Learned estimates of DFT results (not first-principles results).

ML-r2SCAN+rVV10 run on silicon aluminum zirconium oxide glass (Al/(Si+Al+Zr) = 0.36, Zr/(Si+Al+Zr) = 0.05) (remark: a learned potential made the glass) finished: Young's modulus = 82 GPa
ML-r2SCAN+rVV10 run on silver aluminum gallium telluride (Ag3AlGa2Te6) (I-4, tetragonal) finished: isotopically pure average lattice thermal conductivity at 300 K (r2SCAN, BTE) = 1.23 W m-1 K-1